ML estimates for materials that may not exist (not calculations):

We ran ML-r2SCAN shifted to the HSE06 gap on As1 Li3 S8 Zn4 in P-4 and found that its RI at 589 nm is 2.47.
When the (111) surface of Ca2B3C2 in Cmmm is calculated with ML-DFT (r2SCAN), the tensile surface stress τ averaged over in-plane directions is 0.65 N/m.
When Au1 Ca1 Ni2 in P4/mmm is calculated with ML-DFT (r2SCAN), the B/G ratio is 2.16.
When GaScO3 in Cmmm is calculated with ML-r2SCAN with spin–orbit coupling, the VB spin splitting is 0.00 meV.
When In0.8125Al0.1875As/AlP, coherently strained to (001)-oriented InP is calculated with ML-HSE06 with spin–orbit coupling, the predicted bandgap of AlP is 1.44 eV.
When Ac2 C1 F2 in P-3m1 is calculated with ML-r2SCAN and HSE06, the lattice contribution to the static dielectric constant is 27.6.
We ran ML-r2SCAN+rVV10 on Bi1 Pt5 Rh4 in I4/mmm and found that its Young's modulus (Y) is 179 GPa.
We ran ML-DFT (r2SCAN) on Y3GaNi8GePd7 in R3m and found that its binding energy per atom relative to free atoms (SOC included) is 4.68 eV/atom.